# A fitted model's guesses for possibly hypothetical materials

intermetallic TiCr6Fe5 (space group Immm); ML-r²SCAN; plasmonic FOM (−Re ε/Im ε) at 633 nm: 0.00
samarium molybdenum rubidium oxide (SmMoRbO) (space group P4/nmm); ML-r²SCAN; largest phonon DOS gap: 87 cm⁻¹
CoNi3SbPS (space group P2_1/c); ML-r²SCAN; B: 132 GPa
Ti2CoRh2ScAl2 (space group P-4m2); ML-r²SCAN; energy width of the spin-wave spectrum: 146 meV
Na2BiSbSe4 (space group I-4m2); ML-r2SCAN+rVV10 shifted to the HSE06 gap; index of refraction for c-polarized light (589 nm): 3.72
Pb14HfIn (space group P4/mmm); ML-r²SCAN; bandwidth of hyperbolic dispersion: 0.000 eV
SnTiO4 (space group P2/c); ML-r²SCAN; largest phonon DOS gap: 0 cm⁻¹
BaRu(AsO4)2 (space group P-3); ML-r²SCAN; ν: 0.205
K4Na4CaMg7Sb8 (space group P-1); ML-HSE06; predicted electronic band gap E_g with SOC included: 1.37 eV
strontium iridium oxide (Sr7Ir4O15) (space group R32); ML-r²SCAN; vibrational Helmholtz energy A_vib at 50 K: 55.0 meV atom⁻¹
Ag3Pd13 (space group Amm2); ML-r²SCAN; reflectance at a wavelength of 633 nm: 67.3 %
CsScMnCu3O5 (space group P-3m1); ML-r2SCAN+U; stiffness coefficient c13: 48 GPa
Cmcm ScSi(111) on Cmcm YBO3(100); ML-r2SCAN+rVV10 with HSE06 band edges (remark: this method failed a lab check); hole barrier height: 4.56 eV
CaSnZn2Ga2 (space group P-3m1); ML-r²SCAN; visible light transmission (VLT) through a 10 nm film: 13.7 %
lead cerium copper oxide (PbCe8Cu2O20) (space group C2/m); ML-r²SCAN; average phonon frequency: 298 cm⁻¹
Na2U2TiO8F2 (space group I4_1/amd); ML-HSE06; electronic polarizability α_e: 22.1 Å³ per formula unit